Calculated results with some random noise added

BN (space group F-43m), carbon atom occupying a boron site beside substitutional carbon on the boron sublattice by approximate HSE06 (remark: some electrons of C_B–C_B(-4) may be the host's own; C_B–C_B(-4) may not be converged) -> position of the 0/-4 level above the VBM 5.13 eV
zinc-blende GaAs, substitutional Si on the As sublattice paired with a V_Ga vacancy by approximate HSE06 (remark: Si_As–v_Ga can rearrange into a lower defect) -> transition level above valence band (-2/-3) 1.61 eV
β-Ga2O3, complex of C at an O site and a H interstitial by approximate HSE06 -> energy of the +3/+1 transition above the valence band top 2.07 eV
monoclinic HfO2, one Mg atom in place of a host Hf atom and Lu at a site normally held by Hf side by side by approximate HSE06 (remark: the host may rearrange around Lu_Hf–Mg_Hf(+2); the host may rearrange around Lu_Hf–Mg_Hf(+1)) -> transition level for +2/+1 relative to the VBM -0.29 eV
diamond cubic Si (space group Fd-3m), Bi on Si's site next to P on Si's site by approximate HSE06 -> transition level above valence band (+1/0) 1.11 eV
orthorhombic Si2N2O, complex of B at a Si site and C in place of one N atom by approximate HSE06 (remark: B_Si–C_N can rearrange into a lower defect) -> E(0/-1) − E_VBM 1.08 eV
α-Al2O3 (space group R-3c), vacant O site immediately neighbouring substitutional Cl on the O site by approximate HSE06 -> (+1/0) level measured from the valence band maximum 6.6 eV
4H-SiC, V_C-H_i complex by approximate HSE06 -> +3/+1 level, VBM-referenced 0.44 eV